Machine-learning estimates, not calculations

Pm-3m ZrRu(110) on P21/m HfS3(001)
functional: estimated r2SCAN+rVV10
remark: this method failed a lab check: work of separation
ideal work of separation: 2.1 J m-2

Fm-3m Tl2PtCl6(100) on P4/nmm LiOH(001)
functional: estimated r2SCAN+rVV10
ideal work of separation: 0.23 J m-2

Pbcn Mo2C(010) on P21/m Ta2Se3(10-1)
functional: estimated r2SCAN+rVV10
ideal work of separation: 1.84 J m-2

Ag3Sn(001)/CoGe(100)
functional: estimated r2SCAN+rVV10
ideal work of separation: 2.01 J m-2